Surrogate-model predictions

ML-predicted HSE06 predicts that Cl on As's site next to Zn on B's site in zinc-blende BAs (remark: shallow levels aren't counted) has a 0/-1 thermodynamic level below the CBM of 0.17 eV.
ML-predicted HSE06 predicts that the K_C-Na_i pair in diamond (C) (remark: shallow levels aren't counted) has a +1/0 transition level relative to the CBM (downward) of 4.32 eV.
ML-r2SCAN predicts that Hf on the Zn site paired with a Zn vacancy in the 0 charge state in zinc-blende ZnTe has a migration barrier of 1.4 eV.
ML-predicted HSE06 gives the Al_Si-Be_i pair in orthorhombic Si2N2O (remark: shallow levels aren't counted) a +1/-1 thermodynamic level (from VBM) of 4.78 eV.
surrogate HSE06 gives a Na_Hf substitution paired with P substituting for Hf in monoclinic HfO2 a binding energy for Na_Hf(-3) + P_Hf(+1) → Na_Hf–P_Hf(-2) of 1.5 eV.
estimated HSE06 predicts that O on Si's site next to interstitial Cu in 3C-SiC has a binding energy (positive if they attract) (O_Si(0) + Cu_i(+1) → O_Si–Cu_i(+1)) of 1.44 eV.
surrogate HSE06 gives the nearest-neighbour configuration of Se at a site normally held by N and Sn occupying one Al site in wurtzite AlN [P63mc] (remark: shallow levels aren't counted) a transition level above valence band (0/-1) of 5.35 eV.
ML-HSE06 gives one C atom in an interstitial position with Lu at a site normally held by La as its nearest neighbour in hexagonal La2O3 a binding energy (positive if they attract) (Lu_La(0) + C_i(-2) → Lu_La–C_i(-2)) of 0.38 eV.
ML-predicted HSE06 gives substitutional As on the Al site and a single Lu atom replacing Al on neighbouring sites in α-Al2O3 a binding energy associated with As_Al(0) + Lu_Al(0) → As_Al–Lu_Al(0) of 0.22 eV.
surrogate HSE06 gives Ta substituting for Ga beside Si substituting for Ga in wurtzite GaN a reaction energy gain for Si_Ga(+1) + Ta_Ga(+1) → Si_Ga–Ta_Ga(+2) of -0.35 eV.
ML-predicted HSE06 predicts that a cadmium atom occupying a silicon site next to zirconium replacing a silicon atom in α-quartz SiO2 [P3221] has a complex binding energy for total charge 0 of 0.88 eV.
surrogate HSE06 predicts that Fe at an interstitial site paired with one Na atom in place of a host Zn atom at nearest-neighbour distance in sphalerite (ZnS) has a reaction energy gain for Na_Zn(-1) + Fe_i(+1) → Na_Zn–Fe_i(0) of 0.72 eV.
ML-estimated HSE06 gives a single Nb atom replacing Sn immediately neighbouring the Lu_Sn substitutional defect in rutile SnO2 [P42/mnm] a charge-conserving binding energy for Lu_Sn(0) + Nb_Sn(+1) → Lu_Sn–Nb_Sn(+1) of 0.45 eV.
ML-predicted HSE06 predicts that the Si_Zr-Na_i pair in monoclinic ZrO2 [P21/c] (remark: shallow levels aren't counted) has a +1/-1 thermodynamic level below the CBM of 0.63 eV.
estimated HSE06 predicts that migration of interstitial Nb in BeO [P63mc] (wurtzite, charge +1) has a migration barrier of 1.91 eV.
ML-HSE06 predicts that a complex of one N atom in place of a host O atom and one Ga atom in place of a host Y atom at nearest-neighbour separation in bixbyite Y2O3 (remark: shallow levels aren't counted) has a thermodynamic charge transition level (-1/-3) from the valence band of 5.39 eV.
ML-estimated HSE06 predicts that the Li_i defect and substitutional Te on the Ge site on neighbouring sites in Ge-I has a binding energy for E_F pinned at mid-gap of -0.56 eV.
estimated HSE06 predicts that the 1NN complex of P at a site normally held by O with the As_Hf substitutional defect in Hf0.5Zr0.5O2 in hafnia's polar orthorhombic form, with Hf and Zr in alternate (001) planes (remark: shallow levels aren't counted) has a thermodynamic charge transition level (+6/+4) from the valence band of 1.78 eV.
ML-estimated HSE06 gives a vacancy on the Ga sublattice next to the K-on-Zn substitution in crystalline InGaZnO4, with Ga and Zn ordered in rows a defect-pair binding energy for K_Zn(0) + v_Ga(0) → K_Zn–v_Ga(0) of 2.06 eV.
surrogate HSE06 predicts that substitutional S on the O site with a vacant O site as its nearest neighbour in bixbyite In2O3 has a binding energy (positive if they attract) (Fermi level at the host's own trapped hole's level) of -2.74 eV.
ML-predicted r2SCAN predicts that the interstitial C atom in charge state -2 in MgO [Fm-3m] (rock-salt) has a migration barrier of 2.13 eV.
surrogate HSE06 gives the Na_i defect and the N-on-As substitution on neighbouring sites in zinc-blende AlAs (remark: shallow levels aren't counted) a +1/-1 charge-state transition energy above the VBM of 1.92 eV.
surrogate r2SCAN predicts that Y atom at an interstitial site in charge state +3 in BN [F-43m] (zinc-blende) has an energy barrier for diffusion (excluding formation) of 2.56 eV.
estimated r2SCAN gives Br on the Ti site paired with a Ti vacancy in hcp Ti an activation energy for migration of 1.01 eV.